A fitted model's guesses for possibly hypothetical materials:

[ML-PBEsol] Zr3Os3SiAg2 (P-62m): K0 = 196 GPa
[ML-r2SCAN] Ca6Er2Te4Se3S2 (Pnma): K0 = 49.6 GPa
[ML-r²SCAN+rVV10] AmMn2Ag3Cl11 (Imma): K0 = 36.2 GPa
[ML-r²SCAN+U] CsBa2CoO4 (P-3m1): K0 = 59 GPa
[ML-r²SCAN+rVV10] ZnGeAu2 (I-42m): K0 = 103 GPa
[ML-r²SCAN+U] Mg2NbMoO6 (R3): K0 = 178 GPa
[ML-r2SCAN] Sr7Tc8O24 (Pm-3m): K0 = 198 GPa
[ML-r2SCAN] ScIr3Si7 (P-1): K0 = 182 GPa
[ML-r2SCAN] La4CuGe8PtAu6 (R-3): K0 = 103 GPa
[ML-r2SCAN] Ti6O9(BO3)N (P-6): K0 = 184 GPa
[ML-r2SCAN] CuFeCo2 (R-3m): K0 = 190 GPa
[ML-r2SCAN] Rb6Be9Ge3As4P8 (I4/mmm): K0 = 44.5 GPa